Surrogate-model predictions for known or invented materials:

With ML-r2SCAN+U, we obtain for the Gd–V antisite pair in GdVTe3 (Pnma) (charge: 0) an energy to exchange two nearby atoms of 1.36 eV. With an ML model of a learned potential, we obtain for non-crystalline Si–Al–O–N (20.9 at.% Si, 17.8 at.% Al, 47.2 at.% O and 14.1 at.% N) a density of 2.69 g/cm³. Calculations on Hg4SiO4 (I2_12_12_1) (300 K) with ML-r2SCAN yield an isotopically pure lattice thermal conductivity of 1.26 W/(m K). With ML-r2SCAN, we obtain for Sr2CaCd2O5 (C2/m) a shear modulus of 55 GPa.